The following values are all machine-learning estimates of the named functional's results, rather than calculations or measurements. Some random noise has been added.

With ML-estimated DFT-r2SCAN, the segregation energy (dopant energy at the best interface site minus that inside the semiconductor) for the Zn_i defect at the interface of germanium (110) with an overlayer of trivanadium silicide (remark: an idealized interface) is -2.3 eV.
[ML-estimated DFT-r2SCAN] The minimum segregation energy (interface minus semiconductor interior, at the most favourable site) for an interface between chromium (bcc) and silicon (001) containing Ge substituting for Si (remark: an idealized interface) is 0.1 eV.
Method: ML-estimated DFT-r2SCAN; property: segregation energy (minimum dopant energy over interface sites minus its energy within the semiconductor); structure: one Ta atom in an interstitial position at the junction of titanium diboride (AlB2 type) and silicon (111) (remark: an idealized interface); value: -2.14 eV.
Modelling Sn on a host lattice site at an interface site in the calcium/germanium (001) stack (remark: an idealized interface) with ML-estimated DFT-r2SCAN, one finds that the interface segregation energy (referenced to the dopant inside the semiconductor, negative if the best interface site attracts it) is -0.4 eV.
Evaluating the segregation energy (dopant energy at the best interface site minus that inside the semiconductor) for an interstitial O atom at an interface site in the cadmium (hcp)/silicon (111) stack (remark: an idealized interface) with ML-estimated DFT-r2SCAN gives -0.4 eV.
Turning to the C interstitial at the plane of contact between a-HfO2 and Si3Ge (001) (remark: an idealized interface; a learned potential made the glass), the ML-estimated DFT-r2SCAN dopant segregation energy (best interface site relative to the semiconductor interior, negative if the interface is preferred) amounts to -0.5 eV.
Applied to substitutional Te at the interface of germanium (001) with an overlayer of lead (remark: an idealized interface), ML-estimated DFT-r2SCAN gives the best-site segregation energy (interface minus semiconductor interior) as -2.6 eV.
Here the interfacial dopant segregation energy for the Hf5Ga3/silicon (001) interface with one C atom in place of a host Si atom (remark: an idealized interface) is given by ML-estimated DFT-r2SCAN as about -1.6 eV.
We report the ML-estimated DFT-r2SCAN segregation energy (minimum dopant energy over interface sites minus its energy within the semiconductor) for a single Au interstitial at the boundary between SiGe (001) and a film of Sc5Si3 (remark: an idealized interface) as about -3.59 eV.
